# Machine-learning estimates (not calculations)

ML-HSE predicts that amorphous Sb17Si3Te53S27 (remark: a learned potential made the glass) has a predicted gap without tail states of 1.4 eV.

an ML model of a learned potential predicts that amorphous SiO$_2$-Y$_2$O$_3$-Ta$_2$O$_5$ (16.5 mol% Y$_2$O$_3$ and 10.1 mol% Ta$_2$O$_5$, balance SiO$_2$) has a mass per unit volume of 3.9 g cm⁻³.

ML-r²SCAN predicts that Lu$_5$Sm$_5$Li$_6$BrCl (P6$_3$/mcm) has a G of 19 GPa.

ML-HSE predicts that BaMgO2 (P4/mmm) has a predicted band gap of 2.4 eV.

ML-PBE0 predicts that Ag2AlSn(PO4)3 (Cc) has a low-frequency dielectric constant of 8.

ML-r²SCAN+rVV10 gives hexagonal BN(0001)/tetragonal Si$_3$Ge(110) [diamond structure (100)] (remark: this method failed a lab check) an interface separation energy of 0.3 J/m^2.

ML-r²SCAN with HSE06 band edges predicts that Ge(110) covered by Y$_5$Si$_3$ (remark: this method failed a lab check) has a Schottky barrier to the conduction band of 0.5 eV.

ML-HSE06 + SOC predicts that ZnS0.0625Te0.9375/In0.1875Ga0.8125As0.375Sb0.625 on InAs0.6875P0.3125(001) (remark: this method failed a lab check) has a conduction band lineup (In$_{0.1875}$Ga$_{0.8125}$As$_{0.375}$Sb$_{0.625}$ measured from ZnS$_{0.0625}$Te$_{0.9375}$) of -0.9 eV.

ML-r²SCAN+rVV10 gives hexagonal MoSe$_2$(0001)/hexagonal Li$_3$As(0001) (remark: this method failed a lab check) an interface separation energy of 0.4 J/m^2.

an ML model of a learned potential gives amorphous Se$_{53}$S$_{29}$Ge$_{18}$ a mass per unit volume of 3.4 g cm⁻³.

ML-r²SCAN gives ZrAl$_4$Mg$_2$SiN$_8$ (P1) a predicted band gap of 3.8 eV.

ML-r²SCAN predicts that dilute-limit Mo incorporation in fcc Rh has an enthalpy of solution from the pure element of -1.0 eV.